Estimated by a model fitted to DFT

Compound & Theory & Remark & Result \\
\hline
t-HfO₂(001) deposited on MgI₂(0001) & surrogate r2SCAN+rVV10 & - & interface separation energy 0.25 J m⁻² \\
InN(112̄0) deposited on cubic CdS(110) & surrogate r2SCAN+rVV10 & - & interface separation energy 0.95 J m⁻² \\
Immm LiC(011) on F-43m DyNiSb(100) & surrogate r2SCAN+rVV10 & - & interface separation energy 1.09 J m⁻² \\
Fd-3m LaPt2(110) on Pm-3m ZrIr3(100) & surrogate r2SCAN+rVV10 & - & interface separation energy 3.68 J m⁻² \\
ErAs(100) deposited on Ag₂F(011̄1) & surrogate r2SCAN+rVV10 & - & interface separation energy 1.54 J m⁻² \\
Rh(001)/Ta₂O₅(110) & surrogate r2SCAN+rVV10 & this method failed a lab check: a work of adhesion's change between two substrates & work of interfacial separation per unit area 1.52 J m⁻² \\
HfB₁₂(100) deposited on Ba₃SnO(110) & surrogate r2SCAN+rVV10 & - & interface separation energy 1.34 J m⁻² \\
R-3m Al4C3(0001) on I41/a SrZnF4(001) & surrogate r2SCAN+rVV10 & - & interface separation energy 0.84 J m⁻² \\
Pmmn Cu3Al(100) on Pbcm CaNb2O4(011) & surrogate r2SCAN+rVV10 & this method failed a lab check: work of separation & interface separation energy 1.81 J m⁻² \\
I4/mmm In(101) on Amm2 BaTiO3(100) & surrogate r2SCAN+rVV10 & this method failed a lab check: work of separation & interface separation energy 0.7 J m⁻² \\
PdCoO₂(011̄2) deposited on LiPd(101̄1) & surrogate r2SCAN+rVV10 & - & interface separation energy 2.35 J m⁻² \\
Al(110) deposited on Pd₃Sn(110) & surrogate r2SCAN+rVV10 & - & interface separation energy 4.48 J m⁻² \\
P42/mnm MoO2(100) on Fm-3m Pt(110) & surrogate r2SCAN+rVV10 & - & interface separation energy 1.73 J m⁻² \\
BaPd(010) deposited on AuSn(0001) & surrogate r2SCAN+rVV10 & - & interface separation energy 2.08 J m⁻² \\
Pt(111)/NaCl(001) & surrogate r2SCAN+rVV10 & this method failed a lab check: a work of adhesion's change between two substrates & work of interfacial separation per unit area 0.54 J m⁻² \\
GaAs(110) deposited on Cu₂S(100) & surrogate r2SCAN+rVV10 & - & interface separation energy 0.68 J m⁻² \\
PtSn₂(111) deposited on SnSe₂(0001) & surrogate r2SCAN+rVV10 & this method failed a lab check: work of separation & interface separation energy 0.48 J m⁻² \\
CaCN₂(011̄2) deposited on MgGeN₂(010) & surrogate r2SCAN+rVV10 & - & interface separation energy 0.93 J m⁻² \\
Hf₃Al₃C₅(0001) deposited on SrMg₂N₂(0001) & surrogate r2SCAN+rVV10 & this method failed a lab check: work of separation & interface separation energy 1.3 J m⁻² \\
CsO(010) deposited on WS₂(0001) & surrogate r2SCAN+rVV10 & - & interface separation energy 0.42 J m⁻² \\
LaBi(100) deposited on SrMg₂Bi₂(101̄1) & surrogate r2SCAN+rVV10 & this method failed a lab check: work of separation & interface separation energy 0.85 J m⁻² \\
TaB₂(101̄2) deposited on InGaSb₂(001) [zincblende (100)] & surrogate r2SCAN+rVV10 & this method failed a lab check: work of separation & interface separation energy 2.32 J m⁻² \\
Cmcm BaPd(010) on Fm-3m Xe(110) & surrogate r2SCAN+rVV10 & this method failed a lab check: work of separation & interface separation energy 0.15 J m⁻² \\
SiC₂N₄(100) deposited on LuN(100) & surrogate r2SCAN+rVV10 & - & interface separation energy 0.97 J m⁻² \\